Surrogate-model predictions

[ML-DFT-HSE06] wurtzite GaN (P63mc), C substituting for Ga paired with a Li interstitial defect: association energy for Fermi energy at the valence band edge (positive means attraction) = 0.16 eV
[ML-DFT-HSE06] alpha-quartz SiO2 (P3221), P substituting for Si paired with a vanadium interstitial defect: association energy for Fermi energy at mid-gap (positive means attraction) = -0.38 eV
[ML-predicted DFT-HSE06] h-BN (P63/mmc), Nb on B's site next to a vacancy of B: association energy for Nb_B^0 + v_B^3- → (Nb_B-v_B)^3- (positive means attraction) = 2.57 eV
[surrogate DFT-HSE06] HfZrO4 (Pc), Ga substituting for Zr paired with an O-on-Zr antisite defect, an ordered alloy: association energy for Ga_Zr^- + O_Zr^5- → (Ga_Zr-O_Zr)^6- (positive means attraction) = -0.08 eV
[ML-predicted DFT-HSE06] m-ZrO2, Ba substituting for Zr paired with Mn substituting for Zr: association energy for Ba_Zr^2- + Mn_Zr^2- → (Ba_Zr-Mn_Zr)^4- (positive means attraction) = -0.51 eV
[ML-predicted DFT-HSE06] θ-Al2O3 (C2/m), Ga substituting for Al paired with Sr substituting for Al: association energy for Ga_Al^0 + Sr_Al^+ → (Ga_Al-Sr_Al)^+ (positive means attraction) = 0.05 eV
[ML-predicted DFT-HSE06] 2H-WSe2, F substituting for Se paired with a F interstitial defect: association energy for F_Se^+ + F_i^- → (F_Se-F_i)^0 (positive means attraction) = 1.13 eV
[surrogate DFT-HSE06] Si-I, Li interstitial defect paired with a Ni interstitial defect: association energy for neutral defects (positive means attraction) = 0.08 eV
[surrogate DFT-HSE06] 4H-SiC (P63mc), Ti substituting for Si paired with a C self-interstitial: association energy for Fermi energy at the valence band edge (positive means attraction) = 0.91 eV
[surrogate DFT-HSE06] hafnon (HfSiO4), La substituting for Hf paired with Se substituting for O: association energy for La_Hf^- + Se_O^- → (La_Hf-Se_O)^2- (positive means attraction) = 0.01 eV
[ML-predicted DFT-HSE06] monoclinic HfO2, As substituting for O paired with B substituting for Hf: association energy for As_O^3+ + B_Hf^- → (As_O-B_Hf)^2+ (positive means attraction) = 4.19 eV
[ML-predicted DFT-HSE06] rutile (TiO2), C substituting for Ti paired with a missing O atom: association energy for neutral defects (positive means attraction) = 0.88 eV
[surrogate DFT-HSE06] InGaZnO4 (P2/m), Mg substituting for In paired with Nb substituting for In, an ordered alloy: association energy for Fermi energy at the valence band edge (positive means attraction) = 0.21 eV
[ML-predicted DFT-HSE06] C (Fd-3m), Sn substitutional paired with a F interstitial defect: association energy for Sn_C^0 + F_i^- + h⁺ → (Sn_C-F_i)^0 (positive means attraction) = 1.04 eV
[surrogate DFT-HSE06] cubic Y2O3, B substituting for Y paired with C substituting for O: association energy for neutral defects (positive means attraction) = 2.06 eV
[estimated DFT-HSE06] bixbyite In2O3, F substituting for O paired with Fe substituting for In: association energy for F_O^+ + Fe_In^- → (F_O-Fe_In)^0 (positive means attraction) = 0.64 eV
[ML-predicted DFT-HSE06] sphalerite-type CdTe, As substituting for Te paired with Zn substituting for Cd: association energy for As_Te^+ + Zn_Cd^0 → (As_Te-Zn_Cd)^+ (positive means attraction) = 0.2 eV
[surrogate DFT-HSE06] ZnTe (F-43m), Fe substituting for Zn paired with Ti substituting for Zn: association energy for neutral defects (positive means attraction) = 0.14 eV
[ML-estimated DFT-HSE06] sinoite (Si2N2O), Na substituting for Si paired with a missing N atom: association energy for neutral defects (positive means attraction) = 5.69 eV
[ML-predicted DFT-HSE06] rhombohedral LaAlO3 (R-3c), Nb on La's site next to a vacancy of Al: association energy for Nb_La^2+ + v_Al^+ → (Nb_La-v_Al)^3+ (positive means attraction) = 0.27 eV
[ML-predicted DFT-HSE06] zincblende InP (F-43m), Ca substituting for In paired with W substituting for In: association energy for neutral defects (positive means attraction) = 1.67 eV
[ML-DFT-HSE06] hexagonal La2O3 (P-3m1), Sb substituting for La paired with Ti substituting for La: association energy for Sb_La^2+ + Ti_La^+ → (Sb_La-Ti_La)^3+ (positive means attraction) = 0.29 eV
[ML-predicted DFT-HSE06] rocksalt MgO, La substituting for Mg paired with Na substituting for Mg: association energy for La_Mg^+ + Na_Mg^0 → (La_Mg-Na_Mg)^+ (positive means attraction) = 0.16 eV
[surrogate DFT-HSE06] cubic BAs (F-43m), Cl on As's site next to interstitial H: association energy for Cl_As^+ + H_i^- → (Cl_As-H_i)^0 (positive means attraction) = 1.71 eV